Estimates, from a fitted model

For each compound: ML-estimated volume per atom [Å³ per atom]; ML-estimated Young's modulus [gigapascals]
Cs2HgAs4S8: 27.7 26
Li₄P₂S₇: 19.89 36
AgLiY₂F₈: 13.03 79
SbH₁₀C₂Cl₄NO₂: 12.88 16
YWF₅: 15.86 75
SnH₄Se₂O₁₀: 11.70 45
Ba₃FeF₉(H₂O): 14.25 51
CaCuH₈Cl₄O₄: 12.70 32
YAsP: 21.1 120
Rb₂NaGaF₆: 14.91 64
CrMg₂O₈P₂: 11.88 120
RbCuPSe₃: 27.0 28
NdFePS (P4/nmm, no. 129): 18.69 130
Co₀.₄₂TeMn₂.₅₈O₆: 11.80 130
V₂Cu₂PdO₈: 12.33 80
Na₂Rb₂Bi₁₀O₁₇: 18.23 52
SrCu₃Pd₄Se₁₂: 21.2 55
Cs₃TiCo₃F₁₆: 16.27 42
LiCuC2: 14.85 59
KNbGeO₅: 14.65 110
CeSi₃O₈: 13.22 130
RbAl₆H₆BrCuO₄: 14.08 65
Nd₀.₅In₁.₅Hf₂O₇: 12.55 220
Ge2Mo4As6O25: 13.72 67